Within ML-r2SCAN+U, La3Al2MoO9 (space group Cmc2_1) is found to have a bandgap pressure coefficient α_P of -12 meV/GPa.

Within ML-r2SCAN+rVV10, CaP2Se3S3 (space group R3) is found to have a bandgap pressure coefficient α_P of -81 meV/GPa.

Tb2CrTaO7 (space group Imma) was studied in ML-r2SCAN+U (remark: 4f levels left out), where its bandgap pressure coefficient α_P equals -6 meV/GPa.

Within ML-r2SCAN+U, Sr4AlMoS2O12 (space group P-31c) is found to have a bandgap pressure coefficient α_P of -2 meV/GPa.

Within ML-r2SCAN+U, BaNi3(TiO3)4 (space group R32) is found to have a bandgap pressure coefficient α_P of -1 meV/GPa.

Within ML-r2SCAN+rVV10, Er2HfS5 (space group C2/m) (remark: 4f levels left out) is found to have a bandgap pressure coefficient α_P of -71 meV/GPa.

HAlS2 (space group R-3m) was studied in ML-r2SCAN meta-GGA, where its bandgap pressure coefficient α_P equals -2 meV/GPa.

Y5Al3Se12 (space group Ia-3d) was studied in ML-r2SCAN+rVV10, where its bandgap pressure coefficient α_P equals -22 meV/GPa.

Na5PaS5 (space group P-31c) was studied in ML-r2SCAN+rVV10, where its bandgap pressure coefficient α_P equals 4 meV/GPa.

Within ML-r2SCAN+U, MgNi2TaO6 (space group P1) is found to have a bandgap pressure coefficient α_P of -2 meV/GPa.

Ca2Mg3Co5Ag5F30 (space group P-31c) was studied in ML-r2SCAN meta-GGA, where its bandgap pressure coefficient α_P equals -52 meV/GPa.

dilithium selenide (space group Fm-3m) was studied in ML-r2SCAN+rVV10, where its bandgap pressure coefficient α_P equals -5 meV/GPa.